# Machine-learning estimates for real and hypothetical materials (not first-principles results)

Calculations on Au(001) on AlN(11−20) (wurtzite structure) with ML-r2SCAN+rVV10 with HSE06 band edges yield an n-SBH of 3.32 eV.

With ML-r2SCAN+rVV10 with HSE06 band edges, we obtain for Hf(0001) on an Al-terminated LiAlO2(101) substrate an n-SBH of 2.36 eV.

Calculations on La(001) on a HfGeO4(001) substrate with ML-r2SCAN+rVV10 with HSE06 band edges yield an n-SBH of 1.49 eV.

Calculations on Rh(001) on a baddeleyite-type ZrO2(001) substrate with ML-r2SCAN+rVV10 with HSE06 band edges yield an n-SBH of 1.76 eV.

Calculations on K(110) on a LaAlO3(10−10) substrate with ML-r2SCAN+rVV10 with HSE06 band edges yield an n-SBH of 0.60 eV.

With ML-r2SCAN+rVV10 with HSE06 band edges, we obtain for CuPd(110) on a K-terminated KMgF3(001) substrate an n-SBH of 5.57 eV.

With ML-r2SCAN+rVV10 with HSE06 band edges, we obtain for CuZn(110) on a ZnF2(110) substrate an n-SBH of 1.33 eV.

With ML-r2SCAN+rVV10 with HSE06 band edges, we obtain for Cu(111) on a SrHfO3(001) substrate an n-SBH of 2.14 eV.